Fe$_{0.99}$Co$_{0.01}$CO$_3$ is associated with an ML-estimated elastic stiffness constant C33 of 130 GPa.